Estimates from a network trained on simulations for known or invented materials (not simulated directly)

* Al3 Mn1 Ti6 in P2_1/m, monoclinic: ML-DFT (r2SCAN) reflectance (λ = 633 nm) 55.5 %
* Ag9 Ga2 V1 in R-3m, rhombohedral: ML-DFT (r2SCAN) r.m.s. Fermi speed 5.36 ×10⁵ m/s
* Ba2Ag4In3Sb in P-4m2: ML-DFT (r2SCAN) ΔE_f with SOC -0.39 eV atom⁻¹
* Zn4TeSe3 in P-43m, H on Te's site, in the growth that favours it most: ML-r2SCAN+rVV10 with HSE06 band edges (remark: further charges may be stable) ΔE_f(q = -1) with the Fermi energy at the VBM 3.31 eV
* Ir14 Sc9 Sr1 Y6 in Pc, monoclinic: ML-DFT (r2SCAN) elastic stiffness C12 92 GPa
* In2 Mn2 N3 in C2/m, monoclinic: ML-DFT (r2SCAN) Θ_D 418 K
* Zn7P10 in Fdd2: ML-DFT (r2SCAN) vibrational free energy F_vib at T = 50 K 43.2 meV atom⁻¹
* Cd(ONa)2 in Cm: ML-DFT (r2SCAN) reflectance in the transparent region below the gap 0.096